# A fitted model's guesses (not calculations)

| compound | space group | system | method | antisite pair formation energy (nearby sites) [eV] |
|---|---|---|---|---|
| cubic ScCu₂ | Fd3̄m, No. 227 | Cu_Sc–Sc_Cu double antisite, charge: 0 | ML-DFT (r2SCAN) | 1.7 |
| trigonal Mn₆Co₂₀Ge₇ | P3̄m1, No. 164 | Co_Ge–Ge_Co double antisite, charge: 0 | ML-DFT (r2SCAN) | 0.2 |
| orthorhombic La₇Ni₂Te₂ | Imm2, No. 44 | La_Ni–Ni_La double antisite, charge: 0 | ML-DFT (r2SCAN) | 2.5 |
| monoclinic Sr₂P₃ | P2₁/c, No. 14 | Sr_P–P_Sr double antisite, charge: 0 | ML-r²SCAN+rVV10 | 4.0 |
| Ti4Ge3Si | P21/m | Ge and Si on each other's sites, charge: 0 | ML-DFT (r2SCAN) | 0.0 |
| cubic Y₄SiS₃ | Pm3̄m, No. 221 | Y_Si–Si_Y double antisite, charge: 0 | ML-DFT (r2SCAN) | 7.6 |
| trigonal lanthanum orthotellurate | P321, No. 150 | La_Te–Te_La double antisite, charge: 0 | ML-DFT (r2SCAN) | 4.5 |
| monoclinic Bi₃SbS₆ | P2₁/m, No. 11 | Bi_Sb–Sb_Bi double antisite, charge: 0 | ML-r²SCAN+rVV10 | 0.0 |
| Ca5Al2C3 | R-3m | Al and Ca on each other's sites, charge: 0 | ML-DFT (r2SCAN) | 2.1 |
| cubic Ni₃Cr₂Al₁₈ | Fd3̄m, No. 227 | Al_Ni–Ni_Al double antisite, charge: 0 | ML-DFT (r2SCAN) | 1.5 |
| rhombohedral Eu₇Nb₆O₂₁ | R3̄, No. 148 | Nb_Eu–Eu_Nb double antisite, charge: 0 | ML-DFT (r2SCAN) | 2.9 |
| triclinic K₅Co₈S₁₀ | P1, No. 1 | Co_K–K_Co double antisite, charge: 0 | ML-r²SCAN+rVV10 | 2.5 |
| trigonal SnHoS3 | P-31m, no. 162 | paired Ho-on-Sn and Sn-on-Ho antisites, charge: 0 | ML-r²SCAN+rVV10 | 1.5 |
| orthorhombic FeNiPt | Pnnm, No. 58 | Pt_Fe–Fe_Pt double antisite, charge: 0 | ML-DFT (r2SCAN) | 0.6 |
| AgCuSc2O4 | P-6m2 | Ag and Cu on each other's sites, charge: 0 | ML-DFT (r2SCAN) | 0.2 |
| hexagonal YMgIn | P6̄2m, No. 189 | In_Mg–Mg_In double antisite, charge: 0 | ML-DFT (r2SCAN) | 1.0 |
| tetragonal BaMn₂V₂O₈ | I4₁/acd, No. 142 | single Mn ↔ V site swap, charge: 0 | ML-r²SCAN+U | 2.5 |
| tetragonal Pd₂Ge | I4/mmm, No. 139 | Pd_Ge–Ge_Pd double antisite, charge: 0 | ML-DFT (r2SCAN) | 2.4 |
| tetragonal BiNpO₄ | I4₁/amd, No. 141 | Bi_Np–Np_Bi double antisite, charge: 0 | ML-DFT (r2SCAN) | 1.6 |
| Ba12Sr2Ga9Cu12Ag5 | Amm2 | Ag and Ga on each other's sites, charge: 0 | ML-DFT (r2SCAN) | -0.1 |
| CaScBO4 | P21/m | B and Ca on each other's sites, charge: 0 | ML-DFT (r2SCAN) | 4.8 |
| tetragonal Mg₄RhAg₃ | P4/mmm, No. 123 | Rh_Ag–Ag_Rh double antisite, charge: 0 | ML-DFT (r2SCAN) | 0.2 |
| ScMnFe | Imma | Sc and Fe on each other's sites, charge: 0 | ML-DFT (r2SCAN) | 1.5 |
| monoclinic Hg₃Ga₂S₆ | C2, No. 5 | Ga_Hg–Hg_Ga double antisite, charge: 0 | ML-r²SCAN+rVV10 | 0.5 |
| triclinic Y₃ZrO₇ | P1̄, No. 2 | Zr_Y–Y_Zr double antisite, charge: 0 | ML-DFT (r2SCAN) | 0.0 |
| monoclinic HZO | P2₁, No. 4 | Hf_Zr–Zr_Hf double antisite, charge: 0 | ML-DFT (r2SCAN) | 0.0 |
| Ta3In2C | P4132 | In and Ta on each other's sites, charge: 0 | ML-DFT (r2SCAN) | 2.8 |
| hexagonal LiNbCrB₆ | P6₃/mmc, No. 194 | Cr_B–B_Cr double antisite, charge: 0 | ML-DFT (r2SCAN) | 4.2 |
| W3V | Fm-3m | V and W on each other's sites, charge: 0 | ML-DFT (r2SCAN) | -0.1 |
| Sr2NiWO6 | Fm-3m | W and Ni on each other's sites, charge: 0 | ML-DFT (r2SCAN) | 3.9 |
| Hf4CoGa | I422 | Co and Ga on each other's sites, charge: 0 | ML-DFT (r2SCAN) | 0.4 |
| tetragonal Ga₂WN₄ | I4̄2d, No. 122 | W_N–N_W double antisite, charge: 0 | ML-DFT (r2SCAN) | 10.0 |